Formula  Theory  Remark  E [GPa]
amorphous As24Se67Te9  ML-r2SCAN+rVV10  a learned potential made the glass  14.2
amorphous 25.8B2O3-47.8SiO2-26.4CaO (mol%)  ML-r2SCAN+rVV10  a learned potential made the glass  54
amorphous Si35Ge19Te26Se20  ML-r2SCAN+rVV10  a learned potential made the glass  33.4
amorphous 39.6In2O3-56.1SnO2-4.3Lu2O3 (mol%)  ML-r2SCAN+rVV10  a learned potential made the glass  116
amorphous B0.66Zr0.22Si0.12O1.256N0.276  ML-r2SCAN+rVV10  a learned potential made the glass  70
amorphous Ge16Te43In28Se13  ML-r2SCAN+rVV10  a learned potential made the glass  28.0
amorphous Hf0.76Zr0.13Ti0.11O1.195N0.537  ML-r2SCAN+rVV10  a learned potential made the glass  160
amorphous Zr0.91Bi0.09O1.676N0.186  ML-r2SCAN+rVV10  a learned potential made the glass  133
amorphous B0.96Ti0.04O0.776N0.496  ML-r2SCAN+rVV10  a learned potential made the glass  77
amorphous 49.4TiO2-32.6SiO2-12.4Sc2O3-5.6HfO2 (mol%)  ML-r2SCAN+rVV10  a learned potential made the glass  104
amorphous 63MgO-37SnO2 (mol%)  ML-r2SCAN+rVV10  a learned potential made the glass  132
amorphous Al46Ti26H18O10 (1.943 g/cm3)  ML-r2SCAN+rVV10  a learned potential made the glass  105
amorphous Si50Ca50 oxide  ML-r2SCAN+rVV10  a learned potential made the glass  72
amorphous 36.4Nb2O5-28.9B2O3-34.7PbO (mol%)  ML-r2SCAN+rVV10  a learned potential made the glass  47.1
amorphous Te70Ti20La10 oxide  ML-r2SCAN+rVV10  a learned potential made the glass  52.1
amorphous 37.9Al2O3-62.1WO3 (mol%)  ML-r2SCAN+rVV10  a learned potential made the glass  65
amorphous Si61Sr19C12N8 (2.145 g/cm3)  ML-r2SCAN+rVV10  a learned potential made the glass  79
amorphous 65.5HfO2-21.2B2O3-13.3GeO2 (mol%)  ML-r2SCAN+rVV10  a learned potential made the glass  104
amorphous Zr84Co16  ML-r2SCAN meta-GGA  a learned potential made the glass; the modulus is about 15% above a fully relaxed glass's  66
amorphous 57.1BaO-27.9Bi2O3-15La2O3 (mol%)  ML-r2SCAN+rVV10  a learned potential made the glass  38.2
amorphous 27.4Y2O3-52.2SrO-20.4MgO (mol%)  ML-r2SCAN+rVV10  a learned potential made the glass  77
amorphous 62.5SiO2-25Al2O3-12.5CaO (mol%)  ML-r2SCAN+rVV10  a learned potential made the glass  83
amorphous Y0.74Si0.26O0.902N0.486  ML-r2SCAN+rVV10  a learned potential made the glass  114
amorphous As22Ge24Se54  ML-r2SCAN+rVV10  a learned potential made the glass  19.0
amorphous P0.6Te0.4O1.4N0.6  ML-r2SCAN+rVV10  a learned potential made the glass  63
amorphous Co85B11Ta4  ML-r2SCAN meta-GGA  a learned potential made the glass; the modulus is about 15% above a fully relaxed glass's  167
amorphous 78.7HfO2-12.4Y2O3-9MgO (mol%)  ML-r2SCAN+rVV10  a learned potential made the glass  140
amorphous Al59Si20C15Nb6 oxide  ML-r2SCAN+rVV10  a learned potential made the glass  103
amorphous 91GeO2-9SnO2 (mol%)  ML-r2SCAN+rVV10  a learned potential made the glass  46.1
amorphous 95.8SiO2-4.2La2O3 (mol%)  ML-r2SCAN+rVV10  a learned potential made the glass  65
amorphous Si0.6B0.4O1.354N0.297  ML-r2SCAN+rVV10  a learned potential made the glass  65
amorphous 38.9Bi2O3-61.1ZrO2 (mol%)  ML-r2SCAN+rVV10  a learned potential made the glass  71